Surrogate-model predictions

| crystal | theory | remark | interfacial work of separation [J/m^2] |
|---|---|---|---|
| ZrB2(11-20) [P6/mmm] covered by Co2Si(101) [Pnma] | ML-r²SCAN+rVV10 | - | 5 |
| TaSi2(10-10) [P6422] covered by FeNi(101) [P4/mmm] | ML-r²SCAN+rVV10 | - | 4 |
| ZnTiO3(0001) [R-3] covered by B(10-11) [R-3m] | ML-r²SCAN+rVV10 | - | 3.1 |
| BaTiO3(010) [Amm2] covered by SrAg5(0001) [P6/mmm] | ML-r²SCAN+rVV10 | this method failed a lab check: work of separation | 1.1 |
| Fm-3m Cu(100) on C2/c MgGeO3(110) | ML-r²SCAN+rVV10 | this method failed a lab check: work of separation | 0.8 |
| RbAlF4(111) [P4/mbm] covered by LaN(100) [Fm-3m] | ML-r²SCAN+rVV10 | - | 0.7 |
| PbClF(001) [P4/nmm] covered by CdCN2(01-12) [R-3m] | ML-r²SCAN+rVV10 | - | 0.3 |
| P63/mmc Ti2AlC(0001) on C2/m Nb6C5(11-1) | ML-r²SCAN+rVV10 | - | 4 |
| Pnma BaI2(001) on P-3m1 Nd2O2Se(0001) | ML-r²SCAN+rVV10 | - | 0.4 |
| Ti2GaN(0001) [P63/mmc] covered by ScS(100) [Fm-3m] | ML-r²SCAN+rVV10 | - | 2.5 |
| CoPt(001) [P4/mmm] covered by PdHg(111) [P4/mmm] | ML-r²SCAN+rVV10 | - | 3.2 |
| ScRh3(111) [Pm-3m] covered by TaTe4(100) [P4/mcc] | ML-r²SCAN+rVV10 | - | 1.9 |
| Fd-3m Mg2GeO4(110) on P42/mnm SnO2(100) | ML-r²SCAN+rVV10 | - | 1.8 |
| Pm-3m YbHg(111) on P63/mmc Ru(10-10) | ML-r²SCAN+rVV10 | - | 3.1 |
| Ca(001)/TaB(111) interface | ML-r²SCAN+rVV10 | this method has passed no lab check, and failed one on pairs that react | 2.2 |
| InSe(0001) [R3m] covered by BAs(111)B [F-43m] | ML-r²SCAN+rVV10 | - | 0.3 |
| Al(001)/MoC(10−10) interface | ML-r²SCAN+rVV10 | this method has passed no lab check, and failed one on pairs that react | 3.6 |
| Rb2P3(111) [Fmmm] covered by ZrNi3(10-10) [P63/mmc] | ML-r²SCAN+rVV10 | this method failed a lab check: work of separation | 2 |
| Pm-3m HfRu(100) on P4/nmm BaHCl(001) | ML-r²SCAN+rVV10 | this method failed a lab check: work of separation | 1.1 |
| Ti3B4(001) [Immm] covered by Li(111) [Im-3m] | ML-r²SCAN+rVV10 | - | 1.5 |
| Xe(100) [Fm-3m] covered by Cu(111) [Fm-3m] | ML-r²SCAN+rVV10 | this method failed a lab check: work of separation | 0.3 |
| KH(100) [Fm-3m] covered by HfSe3(001) [P21/m] | ML-r²SCAN+rVV10 | - | 0.3 |
| P6/mmm MgB2(10-11) on I41/a BaWO4(101) | ML-r²SCAN+rVV10 | this method failed a lab check: work of separation | 0.6 |
| Ta2AlC(0001) [P63/mmc] covered by TaB2(10-11) [P6/mmm] | ML-r²SCAN+rVV10 | - | 4.9 |
| ScB2(0001) [P6/mmm] covered by Mo3B2(110) [P4/mbm] | ML-r²SCAN+rVV10 | - | 6.3 |
| R-3c Ni3C(01-12) on P3121 GaPO4(10-12) | ML-r²SCAN+rVV10 | this method failed a lab check: work of separation | 1.8 |
| BaMgF4(010) [Cmc21] covered by ZnCr2O4(110) [Fd-3m] | ML-r²SCAN+rVV10 | - | 0.9 |
| TiIr3(100) [Pm-3m] covered by NbSe2(0001) [P63/mmc] | ML-r²SCAN+rVV10 | - | 2.6 |
| ZrO2(110) [Fm-3m] covered by Sr3BiN(110) [Pm-3m] | ML-r²SCAN+rVV10 | - | 1 |
| ZrSi(010) [Cmcm] covered by LuMg(111) [Pm-3m] | ML-r²SCAN+rVV10 | - | 2.2 |
| RbBr(100) [Fm-3m] covered by CoGa(110) [Pm-3m] | ML-r²SCAN+rVV10 | this method failed a lab check: work of separation | 0.3 |
| Sn2S3(101) [Pnma] covered by HfRu(111) [Pm-3m] | ML-r²SCAN+rVV10 | this method failed a lab check: work of separation | 2.4 |